Estimates from a network trained on simulations for real and hypothetical materials (not first-principles results)

crystal & space group & system & functional & remark & result \\
\hline
HgTe4Zn3 & Pmn21, no. 31 & N incorporated on the Te sublattice, in the growth that favours it most & ML-r²SCAN+rVV10 with HSE06 band edges & further charges may be stable & energy of defect formation with the Fermi level at the gap centre 2.68 eV \\
ScNbO4 & Pnc2 & V on Sc's site, in the growth that favours it most & ML-r²SCAN with HSE06 band edges & further charges may be stable & energy of defect formation with the Fermi level at the gap centre -0.42 eV \\
BeGaAlO4 & Imma & interstitial P & an ML model of the study of a defect (r²SCAN, against HSE06's band edges) & further charges may be stable & defect formation energy at mid-gap under the most favorable growth conditions 6.72 eV \\
CdCl4Rb2 & I4/mmm, no. 139 & H interstitial, in the growth that favours it most & ML-r²SCAN+rVV10 with HSE06 band edges & further charges may be stable & energy of defect formation with the Fermi level at the gap centre 1.30 eV \\
GeHfO6Sr2 & I41/amd, no. 141 & Bi incorporated on the Sr sublattice, in the growth that favours it most & ML-r²SCAN with HSE06 band edges & further charges may be stable & energy of defect formation with the Fermi level at the gap centre 0.74 eV \\
As4Cu2Mg2Sr3 & P-3m1, no. 164 & Na incorporated on the Sr sublattice, in the growth that favours it most & ML-r²SCAN with HSE06 band edges & further charges may be stable & energy of defect formation with the Fermi level at the gap centre -0.27 eV \\
alpha-N2SZr2 & - & Ga incorporated on the S sublattice, in the growth that favours it most & ML-r²SCAN with HSE06 band edges & further charges may be stable & energy of defect formation with the Fermi level at the gap centre 2.48 eV \\
AlInP2 & P-4m2, no. 115 & Cd incorporated on the Al sublattice & an ML model of the study of a defect (r²SCAN, against HSE06's band edges) & further charges may be stable & defect formation energy at mid-gap under the most favorable growth conditions 0.26 eV \\
V2SiTe4 & P-1 & I on Te's site, in the growth that favours it most & ML-r²SCAN+rVV10 with HSE06 band edges & further charges may be stable & energy of defect formation with the Fermi level at the gap centre 1.22 eV \\
BaF8Sr3 & Pm-3m, no. 221 & Na incorporated on the Sr sublattice, in the growth that favours it most & ML-r²SCAN with HSE06 band edges & further charges may be stable & energy of defect formation with the Fermi level at the gap centre -1.11 eV \\
MgCd3Se4 & P-4m2 & Tb on Mg's site, in the growth that favours it most & ML-r²SCAN+rVV10 with HSE06 band edges & further charges may be stable & energy of defect formation with the Fermi level at the gap centre 0.37 eV \\
O8P2Sr3 & R-3m, no. 166 & Cl incorporated on the O sublattice, in the growth that favours it most & ML-r²SCAN with HSE06 band edges & further charges may be stable & energy of defect formation with the Fermi level at the gap centre 2.87 eV \\